At the ML-r2SCAN+rVV10 level, hexagonal Ta$_{2}$AlC(0001) deposited on cubic C(111) (remark: this method failed a lab check) shows a work of separation W$_{sep}$ of 6.94 J/m2. According to ML-r2SCAN+rVV10, R-3m Y2C(0001) on Pnma SrCO3(100) (remark: this method failed a lab check) has a work of separation W$_{sep}$ of 1.09 J/m2. At the ML-r2SCAN+rVV10 level, I4/mcm KInTe2(211) on P63/mmc CaIn2P2(0001) (remark: this method failed a lab check) shows a work of separation W$_{sep}$ of 0.98 J/m2. According to ML-r2SCAN+rVV10, orthorhombic PtGeSe(010) deposited on cubic MgO(100) (remark: this method failed a lab check) has a work of separation W$_{sep}$ of 0.43 J/m2. At the ML-r2SCAN+rVV10 level, monoclinic TaTe$_{2}$(20$\bar{1}$) deposited on hexagonal SrIn$_{2}$P$_{2}$(0001) (remark: this method failed a lab check) shows a work of separation W$_{sep}$ of 0.93 J/m2. At the ML-r2SCAN+rVV10 level, P-3m1 TiSe2(0001) on R-3c LaAlO3(11-20) (remark: this method failed a lab check) shows a work of separation W$_{sep}$ of 0.36 J/m2. At the ML-r2SCAN+rVV10 level, TiSi$_{2}$(021) [Cmcm] deposited on tetragonal Ba$_{2}$ZrO$_{4}$(001) (remark: this method failed a lab check) shows a work of separation W$_{sep}$ of 1.06 J/m2. According to ML-r2SCAN+rVV10, monoclinic BiVO$_{4}$(110) deposited on hexagonal Co(0001) (remark: this method failed a lab check) has a work of separation W$_{sep}$ of 1.28 J/m2.